Estimates, from a fitted model

Columns: ML-estimated band gap E_g [eV]; ML-estimated coefficient of linear thermal expansion [10⁻⁶/K]
As₂La₈S₁₅ is 2.39 13.6
Cl₂La₃PS₅ is 3.23 13.9
K4NiP2S8 is 2.03 26.8
Ba0.96Sr0.04F2 is 10.43 20.5
Au₂BaSe₂ is 2.19 15.1
Si₀.₄Ge₀.₆P₂ is 1.63 10.6
AsCaHg₃Se₄ is 1.71 20.0
GaTe₀.₉Se₀.₁ is 1.57 13.5
NbO₈P₂Rb is 3.89 16.4
AgInSe₄Si is 2.17 8.8
FeCu₀.₉K₀.₁O₂ is 1.42 7.9
Cs2AgBi0.14Sb0.86Br6 is 2.14 25.9
EuAuSe is 1.36 15.6
Hg₃S₀.₂Se₁.₈Cl₂ is 2.51 29.9
NaPbIO5 is 2.94 25.0
PSbSr₂Zn is 0.97 13.9
AgYS2 is 2.59 11.1
EuKSe₄Si is 1.45 19.6
Cl₁₃Cs₁₀Cu₃N is 3.21 33.1
Hg₂Na₂O₃ [C2/c] is 2.50 22.3
LiNbS₄Tl₂ is 2.37 23.0
O₃PrPt is 0.48 8.9
In2NiO4 is 2.60 9.0
Ti₀.₉₇P₀.₀₃O₂ is 3.24 7.1
I₄Li₂Pd is 1.53 35.7
Cs₃Nb₂PbS₁₁ is 1.84 25.9
Ba₃Cl₈Ga₂S₂ is 4.45 21.3
K₀.₉₉Cs₀.₀₁YbZnSe₃ is 1.86 19.5
FSeSiSr is 1.58 16.1
In₁.₈Rh₀.₂O₃ is 2.74 10.2
Mg₀.₃₇Cd₃.₆₃Sb₃ is 0.46 17.5
Ag₂.₄₇Ba₆Sn₄.₅₃S₁₆ is 1.91 12.9